Np$_{2}$CaK$_{3}$O$_{9}$ in P3m1 by ML-r²SCAN+U → hole effective mass m$_{p}$* 16.2 m_0
Al (110)/Ag$_{2}$SO$_{4}$ (011) by ML-r²SCAN+rVV10 (remark: this method failed a lab check) → ideal work of separation 1.61 J m-2
TiTeO3 in P21/m by ML-r²SCAN+rVV10 → electron effective mass 1.22 m_0
yttrium orthoniobate (YNbO$_{4}$) in C2/c, (110) slab, from the bulk band edges by ML-DFT (r2SCAN) → E$_{vac}$ − E$_{VBM}$ 5.65 eV
TaAlSrO$_{5}$ in C2/c, (110) slab, from the bulk band edges by ML-r²SCAN+rVV10 → E$_{vac}$ − E$_{VBM}$ 6.55 eV
InAu$_{3}$Zr$_{4}$ in P4/mmm by ML-DFT (r2SCAN) → shear modulus μ 41.7 GPa
TiSi$_{2}$ (111) [Fddd]/Ca$_{2}$V$_{2}$O$_{7}$ (100) by ML-r²SCAN+rVV10 with HSE06 band edges (remark: this method failed a lab check) → n-type Schottky barrier height 0.60 eV
Sr$_{5}$Ca$_{30}$Ge$_{9}$Pd$_{6}$ in I$\bar{4}$3m by ML-DFT (r2SCAN) → bare plasma frequency ω$_{pl}$ 1.17 eV
Ge/Si0.46875Ge0.40625Sn0.125 on In0.75Al0.25As(001) by ML-HSE06+SOC (remark: this method failed a lab check) → valence band offset (Ge relative to Si$_{0.46875}$Ge$_{0.40625}$Sn$_{0.125}$) 0.25 eV
a-Ta–B (72 at.% Ta and 28 at.% B, density 2.316 g/cm³) by ML-r²SCAN+rVV10 (remark: a learned potential made the glass) → formation energy E$_{f}$ -0.04 eV atom⁻¹
Ir$_{3}$Fe$_{6}$Cr in P2$_{1}$/m by ML-DFT (r2SCAN) → predicted band gap 0.00 eV
amorphous As59Ti41 oxide by ML-DFT (r2SCAN) (remark: a learned potential made the glass) → energy of formation -2.29 eV atom⁻¹
Cu$_{3}$Au (111) coating on Al-terminated Ti$_{2}$AlC (0001) by ML-r²SCAN+rVV10 (remark: this method failed a lab check) → ideal work of separation 3.07 J m-2
MnTiF6 in R-3m, (01-12) surface, from the bulk band edges by ML-hybrid DFT (HSE06) → E$_{vac}$ − E$_{VBM}$ 8.45 eV
VPrO$_{3}$ in P2$_{1}$/c by ML-r²SCAN+U and HSE06 → total (electronic + ionic) dielectric constant 20.3
SnCoNiAgS$_{4}$ in P2 by ML-r²SCAN+rVV10 → E$_{f}$ -0.38 eV atom⁻¹